Estimates, from a fitted model

For each compound: ML-estimated bulk modulus [gigapascals]; ML-estimated formation enthalpy [eV/at.]; ML-estimated total thermal conductivity [W/(m K)]; ML-estimated linear thermal expansion coefficient [10⁻⁶/K]
intermetallic Cd4Os 86, 0.14, 12.9, 14.6
HoFe2B2C 181, -0.46, 15.9, 8.5
magnesium iron oxide (Mg0.84Fe0.16O) 163, -2.81, 7.7, 11.0
CsNiBr0.6F2.4 30.7, -2.32, 1.40, 24.9
gallium(III) hydride (GaH3) 8.8, 0.17, 6.0, 27.1
AlCr2N 155, -0.53, 11.6, 11.4
potassium germanide (K4Ge24) (Cmcm) 53, -0.07, 8.7, 15.3
yttrium rhodium oxide (YRhO3) 195, -2.50, 5.5, 8.3
Sb5.3Te1.7Mo3 111, -0.17, 4.15, 10.5
intermetallic EuNb2 85, 0.02, 11.7, 10.6
Ge0.07Sn0.93Te 37.7, -0.30, 1.94, 18.8
neodymium yttrium sulfide (Nd0.2Y0.8S) 90, -2.28, 28.5, 13.0
Cd2FePbCl2O10 46.7, -0.85, 1.35, 18.1
Ti0.75Mn0.25SiTe3 (R-3) 34.8, -0.51, 1.27, 13.6
In2Fe3Ge3O12 160, -1.84, 4.10, 6.1
thallium gallium selenide (Tl3Ga3Se10) (P-1) 24.5, -0.46, 0.66, 14.9
potassium metathiosilicate (K2SiS3) 19.8, -1.35, 1.25, 27.8
aluminum rhenium oxide (Al6ReO12) (R-3) 207, -3.03, 7.1, 6.0
LiSi3RhO8 82, -2.62, 4.02, 9.1
NaAs2Ru2 70, -0.42, 11.8, 19.3
Zr2AlBr 84, -0.89, 11.4, 12.8
EuBaSn2O6 157, -2.62, 3.49, 8.2
TaSiO4 215, -3.05, 7.0, 4.2
tantalum antimonide (Ta3Sb7) 110, -0.23, 11.3, 9.0